compound; method; remark; Young's modulus [GPa]
Hf30.8Y3O66.2 glass; ML-r²SCAN+rVV10; a learned potential made the glass; 148
Si30.9Al3.8O60.7N4.6 glass; ML-r²SCAN+rVV10; a learned potential made the glass; 82
indium-tellurium-selenium glass (9 at.% In, 63 at.% Te and 28 at.% Se); ML-r²SCAN+rVV10; a learned potential made the glass; 20.1
amorphous Sr72Ge17B11 oxynitride with 50% N; ML-r²SCAN+rVV10; a learned potential made the glass; 50.8
non-crystalline iron-tungsten-phosphorus (66 at.% Fe, 27 at.% W and 7 at.% P); ML-DFT (r2SCAN); "a learned potential made the glass; the modulus is about 15% above a fully relaxed glass's"; 170
Ga19Zn16.5In7.8O56.7 glass; ML-r²SCAN+rVV10; a learned potential made the glass; 102
amorphous Si84Ta11Cu5 oxide; ML-r²SCAN+rVV10; a learned potential made the glass; 66
Zn20.6Ga11.4Ge10.1O57.9 glass; ML-r²SCAN+rVV10; a learned potential made the glass; 88
indium-arsenic-tellurium-sulfur glass (38 at.% In, 9 at.% As, 16 at.% Te and 37 at.% S); ML-r²SCAN+rVV10; a learned potential made the glass; 35.8
non-crystalline tungsten-nickel (69 at.% W and 31 at.% Ni); ML-DFT (r2SCAN); "a learned potential made the glass; the modulus is about 15% above a fully relaxed glass's"; 204
amorphous Si56B40Ca4 oxide; ML-r²SCAN+rVV10; a learned potential made the glass; 45.7
Ba38.1Bi9.5O52.4 glass; ML-r²SCAN+rVV10; a learned potential made the glass; 36.0
lead-arsenic-tellurium-selenium glass (12 at.% Pb, 9 at.% As, 13 at.% Te and 66 at.% Se); ML-r²SCAN+rVV10; a learned potential made the glass; 16.7
In24.38Al16.53Ge0.41O51.63N7.04 glass; ML-r²SCAN+rVV10; a learned potential made the glass; 120
amorphous Si45Ti48O7 at 2.334 g/cm³; ML-r²SCAN+rVV10; a learned potential made the glass; 151
amorphous H56Al22Si15O7 at 2.289 g/cm³; ML-r²SCAN+rVV10; a learned potential made the glass; 107
Al24.4W6Ge5O64.6 glass; ML-r²SCAN+rVV10; a learned potential made the glass; 106
non-crystalline zirconium-tungsten-boron (56 at.% Zr, 9 at.% W and 35 at.% B); ML-DFT (r2SCAN); "a learned potential made the glass; the modulus is about 15% above a fully relaxed glass's"; 135
Ba34.5Ge5.8Ti4.5O55.2 glass; ML-r²SCAN+rVV10; a learned potential made the glass; 43.0
SiC:H glass (57 at.% Si, 27 at.% C and 16 at.% H, 2.535 g/cc); ML-r²SCAN+rVV10; a learned potential made the glass; 168
Si19.9Na18.2B5.2O56.7 glass; ML-r²SCAN+rVV10; a learned potential made the glass; 44.9
amorphous Ge56In37Sn7 oxide; ML-r²SCAN+rVV10; a learned potential made the glass; 86
amorphous C93La7 at 3.235 g/cm³; ML-r²SCAN+rVV10; a learned potential made the glass; 611
non-crystalline cobalt-niobium-boron (74 at.% Co, 12 at.% Nb and 14 at.% B); ML-DFT (r2SCAN); "a learned potential made the glass; the modulus is about 15% above a fully relaxed glass's"; 170
amorphous Fe36B18P31W15; ML-DFT (r2SCAN); "a learned potential made the glass; the modulus is about 15% above a fully relaxed glass's"; 165
amorphous Hf66Zr34 oxynitride with 36% N; ML-r²SCAN+rVV10; a learned potential made the glass; 158
non-crystalline cobalt-iron-niobium-boron (36 at.% Co, 26 at.% Fe, 8 at.% Nb and 30 at.% B); ML-DFT (r2SCAN); "a learned potential made the glass; the modulus is about 15% above a fully relaxed glass's"; 203
amorphous P74Ge15Ga11 oxide; ML-r²SCAN+rVV10; a learned potential made the glass; 55
Nb21.3Si9Ti1.9O52.8N14.9 glass; ML-r²SCAN+rVV10; a learned potential made the glass; 96
Ta15.3Bi15.6Zn3.8O65.3 glass; ML-r²SCAN+rVV10; a learned potential made the glass; 68
amorphous Hf57Ba26Ni17 oxide; ML-r²SCAN+rVV10; a learned potential made the glass; 89
lutetium-hydrogen glass (57 at.% Lu and 43 at.% H, 1.881 g/cc); ML-r²SCAN+rVV10; a learned potential made the glass; 67